A fitted model's guesses for known or invented materials (not simulated directly):

Compound, Symmetry, Method, Result
monolayer SnO on Ni(111), -, ML-r²SCAN+rVV10, unrelaxed separation energy per unit area 1.76 J/m^2
La2Y6SnGe3Te4, Cmcm, ML-DFT-r2SCAN, modulus of rigidity 38.4 GPa